Values estimated by a neural network for known or invented materials (not simulated directly)

With ML-r2SCAN+rVV10 with HSE06 band edges, we obtain for N on S's site in LiCuMgSiS4 in P21 (in the growth that favours it most) (remark: further charges may be stable) an E_form (EF at midgap) of 1.82 eV.
Calculations on Y replacing Ba in Ba16Te7SO40 in P-1 (Δμ at the growth limit of lowest defect ΔHf) with ML-r2SCAN with HSE06 band edges (remark: further charges may be stable) yield an E_form (EF at midgap) of 0.99 eV.
Calculations on the Al vacancy in AlRhS3 in R-3 (Δμ at the growth limit of lowest defect ΔHf) with ML-r2SCAN+rVV10 with HSE06 band edges (remark: further charges may be stable) yield an E_form (EF at midgap) of 1.93 eV.
With ML-r2SCAN with HSE06 band edges, we obtain for Mg replacing Y in YVO4 in Cmcm (Δμ at the growth limit of lowest defect ΔHf) (remark: further charges may be stable) an E_form (EF at midgap) of 0.92 eV.